Estimates, from a fitted model

# ML-estimated coefficient of thermal conductivity [W m⁻¹ K⁻¹]; ML-estimated volume per atom [Å³]; ML-estimated formation energy [eV/atom]; ML-estimated compression modulus [GPa]; ML-estimated melting temperature [K]
AgBTe2 | 2.02 23.7 0.05 55 930
BiCuOCl2 | 0.79 18.91 -1.02 51 844
PbFeCaF7 | 1.46 13.96 -2.98 57 1004
Cu3NbS2.7Se1.3 | 2.87 20.9 -0.67 43.7 1345
FeTa3Te10 | 1.27 27.6 -0.31 36.6 1223
Hf2Te2Se | 5.7 25.5 -1.13 51 1793
Cd0.69Sr0.31F2 | 1.98 14.43 -2.98 76 1371
Ca0.02Pb0.98F2 | 1.17 17.34 -2.39 62 1068
InMn4La3O10 | 2.24 13.49 -2.76 132 1866
K3VSe4 | 0.87 31.2 -1.14 17.7 978
NdSiSe3 | 0.86 25.0 -1.39 53 1401
Na3CoSe3 | 1.04 24.5 -0.94 23.7 905
TmTeBi | 14.6 28.9 -1.06 63 1541
Na5.64Rb0.36MgTe4 | 0.98 31.5 -1.09 21.5 1108
CuCo0.59Sn1.41S4 | 1.03 19.59 -0.54 67 1057
Sm2ZrTi2Se8S | 0.67 23.1 -1.62 64 1424